A machine-learned model estimated all of the following values to approximate the stated functional; they are not calculations or measurements. Some random noise has been added.

If you need the segregation energy (negative when the best interface site is more stable than a site inside the semiconductor) for the Ga_Si substitutional defect at the ScSb (relaxed from COD 1527139)/Si(100) interface (remark: an idealized interface), ML-estimated r²SCAN gives -1.21 eV.
The dopant segregation energy (positive if the dopant prefers the semiconductor interior to every interface site) for the BaGe/Si(100) heterointerface hosting an extra Mo atom between lattice sites (remark: an idealized interface), according to ML-estimated r²SCAN, is -0.7 eV.
The table lists the ML-estimated r²SCAN segregation energy (final minus initial energy as the dopant leaves the semiconductor interior for the best interface site) for an extra B atom between lattice sites at the buried interface of Y2C (relaxed from COD 1531888)-covered Si(100) (remark: an idealized interface) as -4.2 eV.
According to ML-estimated r²SCAN, the segregation energy per dopant atom for the Y3Si5 (AlB2 type with ordered vacancies)/Ge(100) heterointerface hosting Se on a host lattice site (remark: an idealized interface) equals -3.9 eV.
The ML-estimated r²SCAN result for the segregation energy per dopant atom of the As-on-Ge substitution sitting between the CoSi film and the Ge(111) surface (remark: an idealized interface) is -1.05 eV.
At the ML-estimated r²SCAN level, the segregation energy (dopant energy at the best interface site minus that inside the semiconductor) for the Co_i defect at the WGe2/Si(110) interface (remark: an idealized interface) is -1.57 eV.
The ML-estimated r²SCAN number for the bulk-to-interface segregation energy of the Cr_i defect at the boundary between Si(111) and a film of Li (remark: an idealized interface) is -0.51 eV.
For the segregation energy (final minus initial energy as the dopant leaves the semiconductor interior for the best interface site) for an interstitial F atom at the WP2/Si(111) interface (remark: an idealized interface), the ML-estimated r²SCAN value is -1.9 eV.
For reference, the ML-estimated r²SCAN dopant segregation energy for one Zr atom in an interstitial position at the boundary between Si(111) and a film of Sb (remark: an idealized interface) is -1.9 eV.
Checked the ML-estimated r²SCAN bulk-to-interface segregation energy for an interface between Ta5Si3 (relaxed from COD 1528331) and Si(111) containing the Al_Si substitutional defect (remark: an idealized interface) and got -1.6 eV.
Result for a single B interstitial where Ti3Ir meets Si(110) (remark: an idealized interface), ML-estimated r²SCAN level, dopant segregation energy: about -4.2 eV.
The ML-estimated r²SCAN result for the interface segregation energy of a single Ge atom replacing Si at the interface that Si(110) forms with Cu (remark: an idealized interface) is -0.06 eV.
With exchange and correlation described by ML-estimated r²SCAN, the segregation energy for a single Li interstitial located at the Si(100)/ZrGe2 boundary (remark: an idealized interface) is -0.34 eV.
Q: What is the ML-estimated r²SCAN segregation energy (energy change on moving the dopant from inside the semiconductor to its most stable interface site) for the Se_Si substitutional defect at the TaB2/SiGe(110) interface (remark: an idealized interface)? A: -2.39 eV.
Within the ML-estimated r²SCAN approximation, the best-site segregation energy (interface minus semiconductor interior) for the Sc_i defect at the interface between NiZn and Si(100) (remark: an idealized interface) takes the value -2.45 eV.
For N on a host lattice site where VIr meets Si(100) (remark: an idealized interface), we find the ML-estimated r²SCAN segregation energy (energy change on moving the dopant from inside the semiconductor to its most stable interface site) to be -3.1 eV.
